CsRbSiTe2Se (#12) was studied in ML-r2SCAN+rVV10, where its hole mass equals 1.58 m_e. Within ML-r2SCAN+rVV10, Rb3ScAs2 (#72) is found to have a hole mass of 0.87 m_e. Within ML-r²SCAN, GdSnO4Br (#2) is found to have a hole mass of 1.77 m_e. In3Al3SiS8 (#2) was studied in ML-r2SCAN+rVV10, without spin-orbit coupling, averaged at 300 K, over all directions, where its mean hole mass equals 0.72 mₑ. Within ML-r2SCAN+rVV10, NaAg2InCl6 (#146) is found to have a hole mass of 3.7 m_e. KTbAg2B2Se6 (R-3m) was studied in ML-r2SCAN+rVV10, where its hole mass equals 0.75 m_e. Within ML-r2SCAN+rVV10, CuP15 (#2) is found to have a hole mass of 1.24 m_e. C14H12CuN6NiO2 (#15) was studied in ML-r2SCAN+rVV10, where its hole mass equals 13.6 m_e.